Surrogate-model predictions for materials that may not exist (not simulated directly)

Within ML-HSE, Ac3CoGeO8 (space group Immm, No. 71) is found to have a predicted band gap of 2.5 eV.